# Surrogate-model predictions for possibly hypothetical materials (not first-principles results)

At the ML-RPBE level, GePd5Zr (100) (P4/mmm) shows an adsorption energy of S by RPBE of -1.78 eV. According to ML-r2SCAN meta-GGA, SrY2Si6 (P6/mmm) has a formation energy of -0.45 eV/atom. At the ML-r2SCAN+rVV10 with HSE06 band edges level, an Al-on-Mg antisite defect in AgAlMg2S4 (I-42m) (remark: further charges may be stable) shows a transition level above valence band (0/-1) of 3.47 eV. According to ML-r2SCAN meta-GGA, LaTcV (211) (Imma) has a work function of 2.98 eV.